Approximate values: calculated results with some random noise added.

This section concerns interstitial Na at the Ge/Si₀.₂₅Ge₀.₇₅(001) interface (1.59·10¹⁴ at./cm²) (remark: the alloy is an ordered stand-in), whose energy of segregation to the interface from within Si₀.₂₅Ge₀.₇₅ in approximate r2SCAN is about -0.1 eV.
Density functional theory with approximate r2SCAN puts the ΔE_seg (bulk Ge → interface) for interstitial Na at the Ge/Si₀.₂₅Ge₀.₇₅(001) interface (0.79·10¹⁴ at./cm²) (remark: the alloy is an ordered stand-in) at about -0.1 eV.
With approximate r2SCAN, the energy of segregation to the interface from within Al₀.₂₅Ga₀.₇₅N for the Sn-for-Al or Sn-for-Ga substitution at the heterointerface of Al₀.₂₅Ga₀.₇₅N on (0001)-oriented GaN (0.95·10¹⁴ at./cm²) is about -0.1 eV.
For reference, the approximate r2SCAN ΔE_seg (bulk Si → interface) for Sb_Ge or Sb_Si at the Si₀.₅Ge₀.₅/Si(110) interface (1.19·10¹⁴ at./cm²) (remark: the alloy is an ordered stand-in) is about 0.03 eV.
The short answer is that the approximate r2SCAN energy of segregation to the interface from within In₀.₅Ga₀.₅P for Ge substituting for Al, Ga or In at the In₀.₅Al₀.₅P/In₀.₅Ga₀.₅P(001) interface (1.55·10¹⁴ at./cm²) is 0.01 eV.
In the case of Bi incorporated on the N sublattice at the AlN-on-GaN(0001) interface (0.71·10¹⁴ at./cm²), the energy of segregation to the interface from within GaN from approximate r2SCAN is 0.00 eV.
[approximate r2SCAN] The energy of segregation to the interface from within Si₀.₅Ge₀.₅ for the Si₀.₅Ge₀.₅/Ge(001) heterojunction with an interfacial Ge or Si atom replaced by B (1.55·10¹⁴ at./cm²) (remark: the alloy is an ordered stand-in) is about -0.1 eV.
The energy of segregation to the interface from within Si₀.₇₅Ge₀.₂₅ that approximate r2SCAN assigns to substitutional Te on Ge or Si sites at the Si/Si₀.₇₅Ge₀.₂₅(001) heterointerface (1.66·10¹⁴ at./cm²) (remark: the alloy is an ordered stand-in) is -0.11 eV.
Here the ΔE_seg (bulk Si → interface) for interstitial O at the Si/Si₀.₇₅Ge₀.₂₅(001) interface (0.83·10¹⁴ at./cm²) (remark: the alloy is an ordered stand-in; a nearly equal site gives another shift) is given by approximate r2SCAN as about -0.02 eV.
The table lists the approximate HSE06 energy of segregation to the interface from within GaAs for H as an interstitial at the interface of GaAs on Ge(001) (1.55×10¹⁴ per cm²) (remark: another sort of site lies lower) as -0.47 eV.
The value we adopt for the approximate r2SCAN ΔE_seg (bulk Ge → interface) of Ga_Ge or Ga_Si at the Ge/Si₀.₂₅Ge₀.₇₅(001) heterointerface (1.59·10¹⁴ at./cm²) (remark: the alloy is an ordered stand-in) is about 0.0 eV.
This section concerns the N-for-As or N-for-P substitution at the heterointerface of In₀.₅Ga₀.₅P on (001)-oriented GaAs (1.56·10¹⁴ at./cm²), whose energy of segregation to the interface from within GaAs in approximate HSE06 is -0.22 eV.
Within the approximate r2SCAN approximation, the energy of segregation to the interface from within GaAs for the Sc-for-Al or Sc-for-Ga substitution at the heterointerface of Al₀.₂₅Ga₀.₇₅As on (001)-oriented GaAs (1.56·10¹⁴ at./cm²) takes the value -0.04 eV.
The short answer is that the approximate r2SCAN ΔE_seg (bulk Si → interface) for Al in place of Ge or Si at the interface of Si0.5Ge0.5 on Si(001) (0.84×10¹⁴ per cm²) (remark: the alloy is an ordered stand-in) is about -0.3 eV.
Approximate r2SCAN puts the energy of segregation to the interface from within In₀.₅Al₀.₅As for Sb incorporated on the As sublattice at the In₀.₅Al₀.₅As-on-In₀.₅Ga₀.₅As(001) interface (1.44·10¹⁴ at./cm²) at about -0.1 eV.
Going by approximate r2SCAN, the energy of segregation to the interface from within InP for the Cd-for-Ga or Cd-for-In substitution at the heterointerface of In₀.₅Ga₀.₅As on (001)-oriented InP (0.72·10¹⁴ at./cm²) should be about -0.1 eV.
We report the approximate r2SCAN ΔE_seg (bulk Si → interface) for GaP on Si(001) with As incorporated on Si sites at the interface (1.69·10¹⁴ at./cm²) as -0.1 eV.
Using approximate r2SCAN, we find that the energy of segregation to the interface from within GaN for the Sn-for-Al or Sn-for-Ga substitution at the heterointerface of Al₀.₂₅Ga₀.₇₅N on (0001)-oriented GaN (2.85·10¹⁴ at./cm²) is about 0.02 eV.
